# Output of a DFT surrogate for known or invented materials (not first-principles results)

Task: estimate the ML-DD-RSH-CAM result for P vacancy in CsPbP (P63mc) (remark: further charges may be stable).
Answer: transition level above valence band (+1/0) 0.66 eV

Q: What does ML-r²SCAN give for amorphous Si₀.₄₃La₀.₃₈Ta₀.₁₉Ox (remark: a learned potential made the glass)?
A: The formation energy is -3.27 eV/atom.

Task: estimate the ML-r2SCAN+rVV10 result for TiY₄Sb₅ (Pmma, No. 51).
Answer: estimated band gap 0.00 eV

Task: estimate the ML-r2SCAN+rVV10 result for amorphous Al70Ti21Sc9 oxide (remark: a learned potential made the glass).
Answer: formation energy -3.31 eV/atom

Task: estimate the ML-r²SCAN result for neutral V_Mg in MgCa₂Ba₃Te₂O₈ (C2, No. 5) (Mg-rich conditions).
Answer: formation energy 4.61 eV

Q: What does ML-r2SCAN+rVV10 give for AuIF₆ (P2₁, No. 4)?
A: The mean electron effective mass is 3.1 electron masses.

Q: What does ML-r²SCAN give for Cd₂BeGeAs₂S₂ (P4̄m2, No. 115)?
A: The estimated band gap is 0.31 eV.

Task: estimate the ML-r²SCAN result for amorphous Si-Al-Ti-O-N (cation ratio Si:Al:Ti = 58:31:11, N/(N+O) = 0.36) (remark: a learned potential made the glass).
Answer: formation energy -2.25 eV/atom

Task: estimate the ML-r²SCAN result for the (130) surface of CdTi2O5 (Cmcm).
Answer: surface energy 0.80 J/m²

Task: estimate the ML-r²SCAN result for crystalline ScMoN2 on amorphous HfO2 with 4.5 O/nm² between them (remark: a learned potential made the glass; this method failed a lab check).
Answer: effective work function 4.93 eV

Task: estimate the ML-r²SCAN result for ZrCu₂Tl₂Se₄(110) (C2/m, No. 12).
Answer: ionization potential 4.34 eV

Q: What does ML-r²SCAN give for AlMg₂Sc₆ (P3̄m1, No. 164)?
A: The estimated band gap is 0.00 eV.

Q: What does ML-r2SCAN+rVV10 give for BL ThS₂ (remark: this method failed a lab check)?
A: The work of separation is 0.353 J/m².

Q: What does ML-r2SCAN+rVV10 give for P6₃mc GaN(101̄0)/Fd3̄m MgIn₂S₄(100) (remark: this method failed a lab check)?
A: The work of separation is 1.22 J/m².

Q: What does ML-r2SCAN+rVV10 give for InRhBr6 (C2)?
A: The hole mass is 2.19 m_e.

Q: What does ML-r2SCAN with HSE06 band edges give for Sr_La in La₂BaO₄ (Fd3̄m, No. 227) (under the most favorable growth conditions for the defect) (remark: further charges may be stable)?
A: The formation energy with Fermi level in mid gap is -0.10 eV.

Q: What does ML-r²SCAN give for Rh₂ZrPr(331) (Fm3̄m, No. 225)?
A: The work function is 3.11 eV.

Q: What does ML-r2SCAN+rVV10 give for Ca₂AgNaBr₆(112̄6) (R3, No. 146)?
A: The ionization potential is 6.43 eV.

Q: What does ML-r2SCAN+rVV10 with HSE06 band edges give for the I4/mmm HfH₂(101)/R3̄m B₆As(101̄1) interface (remark: this method failed a lab check)?
A: The electron barrier is 1.39 eV.

Task: estimate the ML-r2SCAN with HSE06 band edges result for Cr_Sn in SnAl₂O₅ (Cmcm, No. 63) (remark: further charges may be stable).
Answer: transition level above valence band (0/-1) 2.80 eV

Q: What does ML-r2SCAN+rVV10 give for Pm3̄m VIr₃(111)/Fd3̄m C(100), lattice match 3 (remark: this method failed a lab check)?
A: The work of separation is 5.30 J/m².

Task: estimate the ML-r2SCAN+rVV10 result for neutral V_Ni in Zn₃NiSe₄ (Pmn2₁, No. 31) (Ni-rich conditions).
Answer: formation energy 1.50 eV

Task: estimate the ML-r²SCAN result for Sc₃LiSe₄ (I4/mmm, No. 139).
Answer: bulk modulus 75 GPa

Q: What does ML-r²SCAN give for ZnAlGeN3 (Cc)?
A: The mean electron effective mass is 0.258 electron masses.

Task: estimate the ML-r2SCAN and HSE06 result for HgCuF4 (I4/mcm).
Answer: electronic permittivity 2.78

Task: estimate the ML-r²SCAN result for the dilute limit of Zn doping in tin (I4₁/amd, No. 141).
Answer: heat of solution from its element 0.35 eV

Q: What does ML-r2SCAN+rVV10 give for amorphous Zn₀.₃₅Sn₀.₂₇W₀.₂₇Al₀.₁₁Ox (remark: a learned potential made the glass)?
A: The formation energy is -2.03 eV/atom.

Q: What does ML-r2SCAN+rVV10 give for neutral V_B in B₅Sb₃S₃ (Pmm2, No. 25) (B-rich conditions)?
A: The formation energy is 1.34 eV.

Q: What does ML-r2SCAN+rVV10 give for Mg2MoSe3 (P-1)?
A: The mean electron effective mass is 0.72 electron masses.

Task: estimate the ML-r2SCAN and r2SCAN+rVV10 result for niobium pentoxide (P2₁/m, No. 11).
Answer: static dielectric constant 24.8

Task: estimate the ML-r2SCAN+U result for MnYBO₅ (Cmc2₁, No. 36).
Answer: shear modulus 101 GPa

Q: What does ML-r2SCAN on a learned potential's paths give for Re migration by the vacancy mechanism in Re3Pt (Pm-3m) (path: the easiest)?
A: The migration barrier is 2.20 eV.